Properties predicted by machine learning for possibly hypothetical materials (not first-principles results).

When AuSbS3 [C2/m] is calculated with ML-DFT-r2SCAN, the F_vib(1000 K) is -400 meV atom⁻¹. When HgCdTe2 [P-4m2] is calculated with ML-r²SCAN+rVV10, the F_vib(1000 K) is -582 meV atom⁻¹. When Rb2Ti6O13 [C2/m] is calculated with ML-DFT-r2SCAN, the F_vib(1000 K) is -210 meV atom⁻¹. When Eu3SiBr5 [Pnma] is calculated with ML-r²SCAN+rVV10, the F_vib(1000 K) is -527 meV atom⁻¹. When Ag2CdSnO2Se2 [Fmm2] is calculated with ML-r²SCAN+rVV10, the F_vib(1000 K) is -439 meV atom⁻¹. When Sr3In6HgCl26 [Imm2] is calculated with ML-r²SCAN+rVV10, the F_vib(1000 K) is -450 meV atom⁻¹. When Ba2InP3Se7O4 [Pnma] is calculated with ML-DFT-r2SCAN, the F_vib(1000 K) is -361 meV atom⁻¹. We ran ML-DFT-r2SCAN on CaZrF6 [P2_1/c] and found that its F_vib(1000 K) is -312 meV atom⁻¹. When Ca2TbNbO6 [P21/c] is calculated with ML-DFT-r2SCAN, the F_vib(1000 K) is -246 meV atom⁻¹. When CrO(CO4) [P-1] is calculated with ML-DFT-r2SCAN, the F_vib(1000 K) is -151 meV atom⁻¹. We ran ML-DFT-r2SCAN on Ir3Pd15Ru2 [C2/c] and found that its F_vib(1000 K) is -423 meV atom⁻¹. When CrPtSe4 [C2/m] is calculated with ML-r²SCAN+rVV10, the F_vib(1000 K) is -401 meV atom⁻¹. When CaZnO2 [Pnma] is calculated with ML-DFT-r2SCAN, the F_vib(1000 K) is -257 meV atom⁻¹. We ran ML-DFT-r2SCAN on CaAl2Ge2O8 [P-3] and found that its F_vib(1000 K) is -177 meV atom⁻¹. We ran ML-DFT-r2SCAN on Sr4Ca3Be2N6 [I4/mcm] and found that its F_vib(1000 K) is -264 meV atom⁻¹. We ran ML-DFT-r2SCAN on BaCdPt2O6 [Cmmm] and found that its F_vib(1000 K) is -237 meV atom⁻¹.